Estimates, from a fitted model

Columns: ML-estimated T_m [K]; ML-estimated formation enthalpy [eV per atom]; ML-estimated Debye temperature θ_D [kelvin]
GaSBr$_7$ = 371, -0.50, 120
Pr$_2$Ge$_5$Au$_3$ = 1235, -0.57, 230
Na11Gd2In3Se13 = 1186, -1.3, 210
NaTl4S3 = 789, -0.48, 120
RbSc$_3$ (Pm$\bar{3}$m) = 1116, 0.04, 210
yttrium(III) telluride = 1798, -1.6, 210
AsSBr = 473, -0.34, 160
Mg$_5$Tl$_2$ = 725, -0.09, 220
Tl$_9$BiS$_6$ = 761, -0.35, 120
DySrCu$_2$Sb$_3$ = 1365, -0.73, 220
CsCdAgO$_2$ = 1036, -1.0, 180
Mg$_3$AsF$_{11}$ = 963, -3.2, 470
La2B5Pd3 = 1881, -0.58, 390
InGa = 345, -0.03, 160
Gd$_3$Cu = 1080, -0.15, 170
LuTe$_4$ = 1232, -0.76, 160
promethium(III) sulfide = 2032, -2.4, 310
LaScS$_3$ = 1845, -2.4, 330
K$_{0.49}$Cs$_{0.51}$Cl (Fm$\bar{3}$m) = 937, -2.3, 170
Cl$_5$Cu$_3$V = 755, -1.0, 200
Sc$_{1.6}$Fe$_{2.4}$Pt$_3$O$_{12}$ = 1637, -1.7, 440
Ga2SiO5 = 1792, -2.6, 600
Cs$_6$Hf$_3$AsF$_{23}$ = 848, -3.5, 180
W2Au = 2336, 0.13, 310